Values estimated by a neural network for known or invented materials.

With ML-r2SCAN+rVV10, we obtain for triclinic C₂₀H₃₄N₂DyO₁₀ in P1̄ an electron density of states mass of 12 m_e.

Calculations on trigonal FeTiTeO₆ in P3̄1c with ML-r2SCAN+U yield an electron density of states mass of 1.9 m_e.

Calculations on monoclinic CsWO₂(CO₃) in C2/m with ML-DFT (r2SCAN) yield an electron density of states mass of 4 m_e.

Calculations on tetragonal AgInTeSe in I4mm with ML-r2SCAN+rVV10 yield an electron density of states mass of 0.09 m_e.

With ML-r2SCAN+U, we obtain for Ca2NbGeO6 in P21/c an electron density of states mass of 3 m_e.

Calculations on tetragonal CdAl₂S₂O₂ in I4̄2m with ML-r2SCAN+rVV10 yield an electron density of states mass of 0.3 m_e.

With ML-DFT (r2SCAN), we obtain for orthorhombic RaTi₃Nb₄O₁₇ in Cmcm an electron density of states mass of 2.0 m_e.

Calculations on Ba3BiO3Cl3 in Pnma with ML-DFT (r2SCAN) yield an electron density of states mass of 7 m_e.

With ML-DFT (r2SCAN), we obtain for monoclinic YAgMo₂W₆I₆O₂₃ in P2₁/m an electron density of states mass of 3 m_e.

Calculations on C7H8N6O2S in P-1 with ML-r2SCAN+rVV10 yield an electron density of states mass of 7 m_e.

Calculations on PbCH5SBr3 in Pm with ML-DFT (r2SCAN) yield an electron density of states mass of 0.6 m_e.

Calculations on triclinic CuP₃H₁₆C₁₅O₂F in P1̄ with ML-r2SCAN+rVV10 yield an electron density of states mass of 9 m_e.